Surrogate-model predictions

Q: What does estimated HSE give for a complex of a Lu dopant on a Ge site and the Cl interstitial in alpha-quartz germanium(IV) oxide (remark: shallow levels aren't counted)?
A: The ε(0/−) − Ev is 4.11 eV.

Task: estimate the estimated HSE result for a complex of a Hf dopant on an Al site and the Li interstitial in wurtzite aluminium nitride (remark: shallow levels aren't counted).
Answer: ε(+/0) − Ev 4.54 eV

Q: What does surrogate HSE give for a complex of a Na dopant on a B site and the Mn interstitial in zinc-blende boron nitride (remark: shallow levels aren't counted)?
A: The ε(0/−) − Ev is 3.57 eV.

Task: estimate the ML-predicted HSE result for Hf on Ga's site next to Hf on Ga's site in wurtzite GaN [P63mc] (remark: shallow levels aren't counted).
Answer: ε(2+/+) − Ev 2.99 eV

Task: estimate the surrogate HSE result for a complex of a Ca dopant on an Al site and a Sc dopant on an Al site in α-aluminum(III) oxide (remark: shallow levels aren't counted).
Answer: ε(0/−) − Ev 1.14 eV

Q: What does surrogate HSE give for a complex of a Ga dopant on a Zr site and a Mo dopant on a Zr site in monoclinic zirconium(IV) oxide (remark: shallow levels aren't counted)?
A: The ε(+/0) − Ev is 3.01 eV.

Task: estimate the ML-estimated HSE result for a complex of a F dopant on an O site and a vacancy on the O sublattice in rock-salt magnesium monoxide (remark: shallow levels aren't counted).
Answer: ε(+/0) − Ev 6.43 eV

Q: What does ML-predicted HSE give for a complex of a N dopant on an O site and a N dopant on an O site in hexagonal lanthanum sesquioxide [P-3m1] (remark: shallow levels aren't counted)?
A: The ε(2+/+) − Ev is 2.54 eV.

Q: What does surrogate HSE give for a complex of the Cu interstitial and the Fe interstitial in monoclinic hafnium zirconate (HfZrO4) [Pc] (ordered alloy) (remark: shallow levels aren't counted)?
A: The ε(5+/4+) − Ev is 1.5 eV.

Task: estimate the ML-estimated HSE result for a complex of an As dopant on a Si site and a Sc dopant on a Si site in alpha-quartz silicon(IV) oxide [P3_221] (remark: shallow levels aren't counted).
Answer: ε(+/0) − Ev 0.56 eV

Q: What does ML-estimated HSE give for a complex of an Ag dopant on a Hf site and a Nb dopant on a Hf site in monoclinic hafnium(IV) oxide (remark: shallow levels aren't counted)?
A: The ε(3−/4−) − Ev is 5.24 eV.

Task: estimate the ML-estimated HSE result for a complex of a Sc dopant on a Ga site and a Ta dopant on a Ga site in monoclinic gallium sesquioxide (remark: shallow levels aren't counted).
Answer: ε(+/0) − Ev 3.82 eV

Task: estimate the ML-HSE result for N on O's site next to interstitial vanadium (V, which isn't a vacancy) in rutile SnO2 [P42/mnm] (remark: shallow levels aren't counted).
Answer: ε(5+/3+) − Ev 0.04 eV

Q: What does ML-predicted HSE give for a complex of a La dopant on a Cu site and a S dopant on an O site in cuprite (red copper oxide) (remark: shallow levels aren't counted)?
A: The ε(2+/+) − Ev is 1.28 eV.

Task: estimate the ML-predicted HSE result for a complex of a N dopant on an O site and the Cl interstitial in wurtzite zinc monoxide (remark: shallow levels aren't counted).
Answer: ε(4+/3+) − Ev 0.04 eV

Q: What does estimated HSE give for P on C's site next to interstitial Cr in 4H-SiC [P63mc] (remark: shallow levels aren't counted)?
A: The ε(2+/+) − Ev is 1.79 eV.